Estimated by a model fitted to DFT

tetragonal NbPd₃ (001) grown on cubic FeSi (100) by surrogate r2SCAN+rVV10 (remark: this method failed a lab check: work of separation) => work of separation (WoS) 4.6 J/m2
rhombohedral Ge₄As₂Te₇ (0001) grown on wurtzite CuI (0001)B by surrogate r2SCAN+rVV10 => work of separation (WoS) 0.2 J/m2
Ce(111) on Ta2O5(110) (B-type pentoxide structure) by surrogate r2SCAN+rVV10 (remark: this method failed a lab check: a work of adhesion's change between two substrates) => interfacial cleavage energy 2.4 J/m2
fcc Pd (111) grown on cubic Ca (100) by surrogate r2SCAN+rVV10 => work of separation (WoS) 3.2 J/m2
tetragonal Co₂B (110) grown on trigonal MgI₂ (0001) by surrogate r2SCAN+rVV10 (remark: this method failed a lab check: work of separation) => work of separation (WoS) 0.7 J/m2
bcc V (110) grown on cubic Dy₂O₃ (110) by surrogate r2SCAN+rVV10 (remark: this method failed a lab check: work of separation) => work of separation (WoS) 2.3 J/m2
Pm-3m ErMg(100) on Pm-3m Ni3Si(100) by surrogate r2SCAN+rVV10 => work of separation (WoS) 3.9 J/m2
D03 Fe₃Al (100) grown on monoclinic Al₂O₃ (100) by surrogate r2SCAN+rVV10 (remark: this method failed a lab check: work of separation) => work of separation (WoS) 1.4 J/m2
monoclinic Ni₃Sn₄ (001) grown on cubic BaZrO₃ (100) by surrogate r2SCAN+rVV10 (remark: this method failed a lab check: work of separation) => work of separation (WoS) 0.9 J/m2
tetragonal Ta₄N₅ (001) grown on cubic RbBr (100) by surrogate r2SCAN+rVV10 (remark: this method failed a lab check: work of separation) => work of separation (WoS) 0.6 J/m2
tetragonal K₂PtCl₄ (001) grown on rhombohedral AlF₃ (01-12) by surrogate r2SCAN+rVV10 => work of separation (WoS) 0.2 J/m2
fcc Pt (111) grown on tetragonal AgTaF₆ (001) by surrogate r2SCAN+rVV10 (remark: this method failed a lab check: work of separation) => work of separation (WoS) 0.9 J/m2
K(110) on HfN(001) (rock salt structure) by surrogate r2SCAN+rVV10 (remark: this method has passed no lab check, and failed one on pairs that react) => interfacial cleavage energy 0.6 J/m2
rhombohedral PdCoO₂ (01-15) grown on rhombohedral KYS₂ (0001) by surrogate r2SCAN+rVV10 (remark: this method failed a lab check: work of separation) => work of separation (WoS) 0.8 J/m2
cubic LaPd₃ (110) grown on cubic TaN (100) by surrogate r2SCAN+rVV10 => work of separation (WoS) 2.2 J/m2
body-centered tetragonal In (110) grown on orthorhombic GeS (001) by surrogate r2SCAN+rVV10 (remark: this method failed a lab check: work of separation) => work of separation (WoS) 0.5 J/m2
fcc Pd (110) grown on MAX-phase Ti₂AlN (10-10) by surrogate r2SCAN+rVV10 => work of separation (WoS) 3.7 J/m2
tetragonal NbP (101) grown on antiperovskite Ti₃AlN (111) by surrogate r2SCAN+rVV10 => work of separation (WoS) 3.9 J/m2
Cm InGa3N4(010) [wurtzite (11-20)] on Pnma NaMgF3(010) by surrogate r2SCAN+rVV10 => work of separation (WoS) 1.5 J/m2
hexagonal Ta₂AlC (0001) grown on α-Pa (110) by surrogate r2SCAN+rVV10 => work of separation (WoS) 4.7 J/m2
trigonal ZrTe₂ (0001) grown on rhombohedral NaLuS₂ (0001) by surrogate r2SCAN+rVV10 (remark: this method failed a lab check: work of separation) => work of separation (WoS) 0.4 J/m2
Pb (001)/GeO₂ (110) (rutile structure) stack by surrogate r2SCAN+rVV10 (remark: this method failed a lab check: a work of adhesion's change between two substrates) => interfacial cleavage energy 0.7 J/m2
tetragonal MnPd (001) grown on cubic ScAl₃ (110) by surrogate r2SCAN+rVV10 => work of separation (WoS) 3.4 J/m2
cubic TmMg (110) grown on CsCl-type NdCd (110) by surrogate r2SCAN+rVV10 => work of separation (WoS) 2.2 J/m2